Estimates for ideal, clean interfaces

Crystal	Functional	Remark	Result
Pnma Ni2Si(001)/Pnma Ca2Si(011)	ML-estimated r2SCAN+rVV10	this method failed a lab check: work of separation	interface separation energy 2.69 J m-2
F-43m CdTe(110) on Fm-3m K2Te(110)	ML-estimated r2SCAN+rVV10	-	interface separation energy 0.42 J m-2
Im-3m Mo(110)/Fm-3m BaF2(111)	ML-estimated r2SCAN+rVV10	this method failed a lab check: work of separation	interface separation energy 0.67 J m-2
Pm-3m TiRe(110)/F-43m TiPtGe(110)	ML-estimated r2SCAN+rVV10	this method failed a lab check: work of separation	interface separation energy 5.15 J m-2
Pbam Ca2SnO4(101)/F-43m InSb(110)	ML-estimated r2SCAN+rVV10	-	interface separation energy 0.71 J m-2
Fm-3m PtIn2(111)/Im-3m W(111)	ML-estimated r2SCAN+rVV10	-	interface separation energy 3.94 J m-2
I4/mmm KrF2(112)/P212121 ZnO2H2(001)	ML-estimated r2SCAN+rVV10	-	interface separation energy 0.61 J m-2
Fm-3m Ir(111)/Pm-3m VTc(110)	ML-estimated r2SCAN+rVV10	-	interface separation energy 5.93 J m-2
TiAl(101) in contact with MoN(0001) (δ-MoN type)	ML-estimated r2SCAN+rVV10	this method has passed no lab check, and failed one on pairs that react	work of interfacial separation per unit area 5.2 J m-2
I4/mmm In(110)/P63/mmc AlTi4N3(0001)	ML-estimated r2SCAN+rVV10	-	interface separation energy 3.04 J m-2
P63/mmc Ti2GaC(10-10)/Fm-3m Pd(100)	ML-estimated r2SCAN+rVV10	-	interface separation energy 3.4 J m-2
P63/mmc Zr(10-10) on R-3m SrZrN2(10-14)	ML-estimated r2SCAN+rVV10	this method failed a lab check: work of separation	interface separation energy 1.99 J m-2
Fm-3m LiI(100) on F-43m BN(110)	ML-estimated r2SCAN+rVV10	-	interface separation energy 0.26 J m-2
F-43m GaAs(110)/F-43m DyNiSb(110)	ML-estimated r2SCAN+rVV10	-	interface separation energy 1.29 J m-2
R-3m PtCoO2(01-12)/Pbam PbZrO3(100)	ML-estimated r2SCAN+rVV10	this method failed a lab check: work of separation	interface separation energy 0.84 J m-2
I41/amd YSi2(101)/Fm-3m Al(111)	ML-estimated r2SCAN+rVV10	-	interface separation energy 1.65 J m-2